According to ML-r²SCAN, a neutral oxygen monovacancy in HfO6SiZr in C2/c, #15 (O-rich limit) has a formation energy of 6.35 eV. According to ML-r²SCAN, the (131) facet of NiO3Pd in Cmmm, #65 has a γ_surf of 1.40 J m-2. At the ML-r²SCAN level, a neutral oxygen monovacancy in Ge8Mg2NaO24V4 in P2/m, #10 (O-rich limit) shows a formation energy of 3.43 eV. According to ML-r²SCAN+rVV10, Sr2Ru3O10(100) (C2/m) on top of MgS(100) (Fm-3m), coincidence cell 2 (remark: this method failed a lab check) has a work of interfacial separation of 0.74 J m-2. According to ML-r²SCAN with HSE06 band edges, a sulfur monovacancy in Ca3HfS9Si2 in P2_1/c, #14 (remark: further charges may be stable) has a (+1/0) thermodynamic transition level above the valence band edge of 2.17 eV. According to ML-r²SCAN, TaVPt14 in P4/mmm has a bulk modulus B of 267 GPa. According to ML-r²SCAN, the (10-10) surface of ScHS in P63/mmc has a valence band maximum below the vacuum level of 5.94 eV. At the ML-PBEsol+U level, BaV8O16 in P-1 shows a low-frequency dielectric constant of 30.7. According to ML-r²SCAN, a pair of Mo_Zr and Zr_Mo antisite defects in Mo2O7Zr in C2/c, #15 (charge: 0) has an antisite pair formation energy (nearby sites) of 0.34 eV. According to ML-r²SCAN+rVV10, HgIn2Te4 in P-42m, #111 has a formation energy per atom of -0.37 eV/atom. At the ML-r²SCAN+rVV10 with HSE06 band edges level, Rh(001) in contact with Al2SiO5(101) shows a barrier height Φ_Bn of 3.24 eV. According to ML-r²SCAN+rVV10, amorphous Ge0.58Ti0.22Si0.2O2 (remark: a learned potential made the glass) has a Young's modulus E of 51.5 GPa. At the ML-r²SCAN+rVV10 level, TiTe2(0001) (P-3m1) on top of PrHg(111) (Pm-3m) (remark: this method failed a lab check) shows a work of interfacial separation of 1.54 J m-2. According to ML-r²SCAN+rVV10, amorphous Co64Y22Hf14 oxide (remark: a learned potential made the glass) has a formation energy of -2.58 eV/atom. At the ML-r²SCAN with HSE06's shift level, amorphous Y49B38Ga13 oxide (remark: a learned potential made the glass; this method failed a lab check) shows an estimated Tauc-plot optical bandgap of 5.81 eV. At the ML-r²SCAN+rVV10 level, BeSb2Sn in I-42d, #122 shows an effective mass of holes of 0.249 m0. At the ML-r²SCAN+D4 level, Se4ZnZr2 in Fd-3m, #227 shows an estimated VBM–CBM gap of 0.00 eV. At the ML-r²SCAN level, Mg2Ti3Se8 in P213 shows a modulus of elasticity in shear of 21.8 GPa. At the ML-HSE06 on a learned potential's paths level, gallium diffusion via vacancies in Ga2O3 in R-3c, #167 (ion charge: 3, path: the easiest) shows a migration barrier of 1.62 eV. According to ML-r²SCAN, AlNaSe2 in I4/mcm, #140 has an effective mass of holes of 0.92 m0. At the ML-HSE level, BaNi2O8RuY2 in P-1, #2 shows a high-frequency dielectric constant of 5.06. At the ML-r²SCAN+rVV10 level, amorphous Sr54Co46 oxide (remark: a learned potential made the glass) shows a formation energy of -2.41 eV/atom. According to ML-r²SCAN+rVV10, Tm(0001) (P6_3/mmc) on top of AlAs(110) (F-43m) (remark: this method failed a lab check) has a work of interfacial separation of 2.27 J m-2. According to ML-r²SCAN, a dilute La impurity in Al has a solution energy referenced to the solute's elemental chemical potential of 0.45 eV. At the ML-r²SCAN+rVV10 level, FrAu3Se2 in P63/m shows a bulk modulus B of 19.0 GPa. According to ML-r²SCAN, Ag3Au2Zn9 in C2/m has a modulus of elasticity in shear of 30.5 GPa. At the ML-r²SCAN+rVV10 level, the (601) facet of CeRb3Te6U2 in C2/m, #12 shows a valence band maximum below the vacuum level of 3.06 eV. According to ML-r²SCAN, crystalline RuTi on amorphous ZrO2 (remark: a learned potential made the glass) has an unrelaxed interfacial separation energy per unit area of 3.98 J m-2. According to ML-r²SCAN+rVV10 with HSE06 band edges, GdGaO3(110) (Pnma) contacted by Ir2P(100) (Fm-3m) (remark: this method failed a lab check; 4f levels left out) has a barrier height Φ_Bn of 2.75 eV. At the ML-r²SCAN+rVV10 level, amorphous Sn0.31Se0.69 (remark: a learned potential made the glass) shows a formation energy of -0.25 eV/atom. At the ML-HSE06 + spin-orbit coupling level, GaSb/In0.9375Al0.0625P on GaSb(001) (remark: this method failed a lab check) shows an electron barrier from GaSb into In0.9375Al0.0625P of -0.37 eV. At the ML-r²SCAN level, amorphous Co0.73Hf0.11Si0.16 (remark: a learned potential made the glass) shows a material density of 9.33 g/cm³.